Surrogate-model predictions for materials that may not exist (not first-principles results).

ML-r2SCAN meta-GGA run on Zn3Al6SiAs4Se8 in P2 finished: electronic permittivity by r2SCAN = 6.7
ML-r2SCAN meta-GGA run on film of crystalline Cu on a-ZrO2 (remark: a learned potential made the glass) finished: unrelaxed work of separation = 0.8 J/m²
an ML model of a dielectric-dependent hybrid with spin–orbit coupling run on junction between PbTiO3 and K0.5Na0.5TaO3, coherently strained to (001)-oriented SrTiO3 (remark: this method failed a lab check) finished: hole barrier from the first layer into the second = 1.4 eV
ML-r2SCAN meta-GGA run on U3Ni3Sb4 in I-43d finished: hole mass = 5 m_e
an ML model of the study of adsorption in HSE06 (starting from r2SCAN+rVV10's structures) run on (101) Sr7HgTe7 surface in P4/nmm finished: adsorption energy of O by HSE06 = 0.8 eV
ML-r2SCAN+rVV10 run on Cmcm CrB(010) on P42/mnm RuO2(100), fit 4 (remark: this method failed a lab check) finished: work of separation = 4.1 J/m²
an ML model of a dielectric-dependent hybrid with spin–orbit coupling run on junction between SrZrO3 and BaHf0.75Sn0.25O3, coherently strained to (001)-oriented CaZr0.75Ti0.25O3 (remark: this method failed a lab check) finished: electron barrier from the first layer into the second = 0.4 eV
ML-r2SCAN meta-GGA run on (10-2) LaYO3 surface in P21/c finished: ionization potential = 5.0 eV
ML-r2SCAN meta-GGA run on Rb4PoO5 in I4 finished: hole mass = 17 m_e
ML-r2SCAN meta-GGA run on film of largely disordered Hf3Pt on a-HfSiO4, with 7 O/nm² at the interface (remark: a learned potential made the glass; this method failed a lab check) finished: effective work function = 3.8 eV
ML-HSE06 hybrid DFT run on Bi24CrSb7Se48 in Cm finished: estimated band gap = 1.0 eV
ML-r2SCAN meta-GGA run on RaIn6Se7S3 in Pbcn finished: electron effective mass = 0.21 m_e
ML-r2SCAN meta-GGA run on largely disordered PbPd on amorphous Al2O3 with 2 O/nm² between them (remark: a learned potential made the glass) finished: unrelaxed work of separation = 1.5 J/m²
ML-r2SCAN meta-GGA run on Ho2NiGe2 in C2/m finished: bulk modulus = 101 GPa
ML-r2SCAN+rVV10 run on K2Sn2Se3 in Pca21, Se–K antisite pair, charge: 0 finished: energy to exchange two nearby atoms = 2.4 eV
ML-r2SCAN meta-GGA run on La2MgZn5 in Cmcm finished: plasma frequency = 2.8 eV